Al1 As1 S1 Zn1 [No. 160], C_{As} by ML-r2SCAN with HSE06 band edges (remark: further charges may be stable) -> (0/-1) thermodynamic transition level below the conduction band edge 2.3 eV
Al1 Ca3 N3 [No. 123], Nᵢ by ML-r2SCAN with HSE06 band edges (remark: further charges may be stable) -> (0/-1) thermodynamic transition level below the conduction band edge 0.4 eV
Cd2 Mg2 O1 Te3 [No. 5], V_{O} by ML-DD-RSH-CAM (remark: further charges may be stable) -> (0/-1) thermodynamic transition level below the conduction band edge 0.0 eV
C1 Si1 [No. 216], Al_{Si} by ML-hybrid DFT (HSE06) (remark: further charges may be stable) -> (0/-1) thermodynamic transition level below the conduction band edge 2.1 eV